formula	symmetry	functional	result
monoclinic SrPbBr₄	C2/m	ML-HSE06 with spin-orbit coupling where it matters, averaged at 300 K, over all directions	⟨mh*⟩ (HSE06) 1.15 mₑ
rhombohedral NiReF₆	R3̄	ML-r²SCAN+U	hole effective mass mh* 13.1 mₑ
orthorhombic Na₂PuTl₄GaF₁₅	Cmmm	ML-r²SCAN+U	hole effective mass mh* 4.9 mₑ
monoclinic K₂LiCa₂I₅Br₂	P2/m	ML-r²SCAN+rVV10	hole effective mass mh* 2.12 mₑ
monoclinic KTiO(AsO₄)	P2₁/c	ML-DFT-r2SCAN	hole effective mass mh* 5.9 mₑ
Bi2P6Ir2O21	Pbcm	ML-DFT-r2SCAN	hole effective mass mh* 6.5 mₑ
monoclinic Fe₄H₄C₂OF₂	Pc	ML-r²SCAN+rVV10	hole effective mass mh* 12.4 mₑ
rhombohedral SrMgSbBr	R3̄m	ML-r²SCAN+rVV10	hole effective mass mh* 0.98 mₑ
trigonal PbMgMnCl₆	P3̄1c	ML-r²SCAN+rVV10	hole effective mass mh* 1.73 mₑ
tetragonal La₂O₂Se	I4/mmm	ML-DFT-r2SCAN	hole effective mass mh* 0.85 mₑ
tetragonal AgPN₂	I4̄2d	ML-DFT-r2SCAN	hole effective mass mh* 1.48 mₑ
tetragonal Tl₂MoCl₆	I4/mmm	ML-r²SCAN+U+rVV10	hole effective mass mh* 2.13 mₑ